## boron subarsenide in Cmce, #64
ML-hybrid DFT (HSE06) results
high-frequency relative permittivity: 7.0

## Fe₂GaMn in Fm3̄m, #225
ML-r2SCAN, quasi-harmonic to first order results
r2SCAN-calculated average linear thermal expansivity at room temperature: 14 ×10⁻⁶ K⁻¹